Neural-network predictions (not calculations).

CuTi deposited on zirconia was studied in ML-r2SCAN (remark: a learned potential made the glass; this method failed a lab check), where its effective work function equals 3.82 eV. Within ML-r2SCAN, WTi deposited on silica (remark: a learned potential made the glass; this method failed a lab check) is found to have an effective work function of 3.83 eV. Within ML-r2SCAN, CrPt deposited on silica (remark: a learned potential made the glass; this method failed a lab check) is found to have an effective work function of 4.50 eV. crystalline NbWC2 deposited on hafnium oxide, interfacial oxygen 4.5 nm⁻² was studied in ML-r2SCAN (remark: a learned potential made the glass; this method failed a lab check), where its effective work function equals 4.16 eV. largely disordered CrW deposited on hafnium oxide, interfacial oxygen 2 nm⁻² was studied in ML-r2SCAN (remark: a learned potential made the glass; this method failed a lab check), where its effective work function equals 4.05 eV. crystalline Ti3NbC4 deposited on zirconia was studied in ML-r2SCAN (remark: a learned potential made the glass; this method failed a lab check), where its effective work function equals 4.31 eV. Ca3Ni deposited on zirconia was studied in ML-r2SCAN (remark: a learned potential made the glass; this method failed a lab check), where its effective work function equals 3.55 eV. Within ML-r2SCAN, crystalline Ir3W deposited on alumina, interfacial oxygen 4.5 nm⁻² (remark: a learned potential made the glass; this method failed a lab check) is found to have an effective work function of 5.62 eV. GaCu deposited on hafnium oxide was studied in ML-r2SCAN (remark: a learned potential made the glass; this method failed a lab check), where its effective work function equals 3.96 eV. Within ML-r2SCAN, Ni3Au deposited on hafnium oxide, interfacial oxygen 7 nm⁻² (remark: a learned potential made the glass; this method failed a lab check) is found to have an effective work function of 5.65 eV. Within ML-r2SCAN, crystalline PtTa deposited on alumina (remark: a learned potential made the glass; this method failed a lab check) is found to have an effective work function of 4.49 eV. crystalline HfYC2 deposited on alumina was studied in ML-r2SCAN (remark: a learned potential made the glass; this method failed a lab check), where its effective work function equals 3.59 eV. Cr3Zr deposited on alumina was studied in ML-r2SCAN (remark: a learned potential made the glass; this method failed a lab check), where its effective work function equals 3.74 eV. Within ML-r2SCAN, largely disordered AuTl deposited on zirconia, interfacial oxygen 7 nm⁻² (remark: a learned potential made the glass; this method failed a lab check) is found to have an effective work function of 5.61 eV. Within ML-r2SCAN, HfTl deposited on zirconia (remark: a learned potential made the glass; this method failed a lab check) is found to have an effective work function of 3.71 eV. Within ML-r2SCAN, Ir3Ru deposited on zirconia, interfacial oxygen 2 nm⁻² (remark: a learned potential made the glass; this method failed a lab check) is found to have an effective work function of 4.98 eV.